compound	theory	remark	valence band offset of the first layer with respect to the second layer [eV]
GaAs/InAlAs (In fraction 0.3125) interface on a (001) In0.3125Ga0.6875P substrate	ML-HSE06 with spin–orbit coupling	this method failed a lab check	0.2
In0.25Al0.75As0.625Sb0.375/In0.75Al0.25As0.75Sb0.25 interface on a (001) ZnSe substrate	ML-HSE06 with spin–orbit coupling	this method failed a lab check	-0.2